# Learned estimates of DFT results for real and hypothetical materials (not simulated directly)

With ML-r²SCAN+rVV10 with HSE06 band edges, we obtain for O_Se in hexagonal ordered GaSe0.75S0.25 (P6_3mc, #186) (growth conditions most conducive to defect formation) (remark: further charges may be stable) a formation energy ΔEf with the Fermi level at the center of the bandgap of 0.8 eV.
Calculations on ZrS3 monolayer on an Ir (110) electrode with ML-r²SCAN+rVV10 with HSE06 band edges (remark: this method failed a lab check) yield an n-type SBH of 0.3 eV.